Compound, Space group, Case, Functional, Remark, Result
monoclinic Fe(SeO₃)Br, P2₁/c, "(111̄) surface, from the bulk band edges", ML-HSE06, -, ionization potential 7.8 eV
orthorhombic Nb₃BeC, Cmcm, (130) surface, an ML model of the study of adsorption in HSE06 (starting from r²SCAN+rVV10's structures), -, adsorption energy of S by HSE06 -3.5 eV
monoclinic KCaCdAlS₄, Pc, Al_Ca, ML-HSE06, further charges may be stable, transition level above valence band (0/-1) 3.1 eV
HfOs contact to GaN(0001), -, -, ML-r2SCAN, -, interface energy 1.7 J/m²
amorphous Al₂O₃/Nb₃Ba interface, -, -, ML-r2SCAN, a learned potential made the glass, unrelaxed work of separation 1.9 J/m²
Ca2Ti4FeCoN8, Pmn21, -, ML-r2SCAN, -, formation energy -1.3 eV/atom
monoclinic MnTa₅N₃, Cm, "Va_N⁰, N-rich regime", ML-r2SCAN, -, formation energy 2.6 eV
YAg4Ge3, P4/mmm, -, ML-r2SCAN, -, formation energy -0.2 eV/atom
orthorhombic BiPoCr₂O₈, Cmmm, -, ML-HSE06, -, predicted band gap 0.0 eV
orthorhombic SnNiO₄, Amm2, -, ML-r²SCAN+U, -, shear modulus 85 GPa
Tc3Ir on amorphous HfO2, -, -, ML-r2SCAN, a learned potential made the glass; this method failed a lab check, effective work function 4.2 eV
ZrNBr, R-3m, Nb on Zr's site, ML-r²SCAN+rVV10 with HSE06 band edges, further charges may be stable, transition level above valence band (0/-1) 2.5 eV
SrMo2P2PdO14, Cmc21, -, ML-r²SCAN+U, -, electronic permittivity 4.2
amorphous Mg45Zr45Pb10 oxide, -, -, ML-r²SCAN+rVV10, a learned potential made the glass, Young's modulus 116 GPa
Gd6Dy8Sn6Te6O45, Fd-3m, -, ML-r2SCAN, without LO-TO splitting, highest zone-center phonon 739 cm-1
non-crystalline Ge₀.₁₇Sb₀.₁₅Se₀.₆₈, -, -, an ML model of a learned potential, -, density 4.5 g/cm³
non-crystalline Zn₀.₅₆Al₀.₂₄In₀.₂O₁.₂₂, -, -, ML-r2SCAN, a learned potential made the glass, static dielectric constant 12
monoclinic MgV₂Cl₆, C2/m, at a temperature of 300 K, ML-r²SCAN+U, -, isotopically pure lattice thermal conductivity 5 W/(m K)
monoclinic Al₂Se₃, Cc, N_Se, ML-r²SCAN+rVV10 with HSE06 band edges, further charges may be stable, transition level above valence band (0/-1) 0.5 eV
orthorhombic TlPbRhF₆, Cmc2₁, -, ML-r2SCAN, -, electron effective mass 2.1 m_e
monoclinic Cu₂CdGeTe₂S₂, C2, "F_S, optimal growth conditions for forming the defect", ML-r²SCAN with HSE06 band edges, further charges may be stable, formation energy with Fermi level in mid gap 1.3 eV
Bi2GeO5, Cmc21, at 300 K, ML-r2SCAN, -, isotopically pure lattice thermal conductivity 1.6 W/(m K)
Bi-V, -, (110) surface, ML-r2SCAN, -, work function 4.1 eV
non-crystalline Sn₀.₄₇Si₀.₁₉Ga₀.₁₉In₀.₁₅O₁.₈₃, -, -, ML-r2SCAN, a learned potential made the glass, static dielectric constant 12